Machine-learning estimates, not calculations

Q: What does estimated r2SCAN+rVV10 give for Ti3O(10-11) on BiGaO3(001) (remark: this method failed a lab check: work of separation)?
A: The work of separation is 3.1 J m⁻².

Task: estimate the estimated r2SCAN+rVV10 result for PtTe(0001) on CdCN2(01-12) (remark: this method failed a lab check: work of separation).
Answer: work of separation 0.5 J m⁻²

Q: What does estimated r2SCAN+rVV10 give for RuO2(101) on Ni2Ge(101)?
A: The work of separation is 2.2 J m⁻².

Q: What does estimated r2SCAN+rVV10 give for CuAu(001) on TiSi2(010) [Cmcm]?
A: The work of separation is 3.6 J m⁻².

Task: estimate the estimated r2SCAN+rVV10 result for ScSb(100) on NdB6(111).
Answer: work of separation 1 J m⁻²

Task: estimate the estimated r2SCAN+rVV10 result for HfSi(001) on NiTe2(0001).
Answer: work of separation 1.6 J m⁻²

Q: What does estimated r2SCAN+rVV10 give for PtAl(100) on Au(111)?
A: The work of separation is 2.5 J m⁻².

Q: What does estimated r2SCAN+rVV10 give for an Os(0001) coating on Mo2N(101) (remark: this method has passed no lab check, and failed one on pairs that react)?
A: The work of separation is 4.5 J m⁻².